Estimated by a model fitted to DFT

1. Na(110) on Ta-ended TaN(0001) (ε-TaN structure): ML-estimated r2SCAN+rVV10 (remark: this method has passed no lab check, and failed one on pairs that react) ideal work of separation 2.1 J m⁻²
2. K2S(111) covered by Na2O(111): ML-estimated r2SCAN+rVV10 ideal work of separation 0.31 J m⁻²
3. SrS(100) covered by HgIn(11-20): ML-estimated r2SCAN+rVV10 (remark: this method failed a lab check: work of separation) ideal work of separation 0.57 J m⁻²
4. Pnnm Pd2B(101) on P63mc AlN(11-20): ML-estimated r2SCAN+rVV10 (remark: this method failed a lab check: work of separation) ideal work of separation 1.92 J m⁻²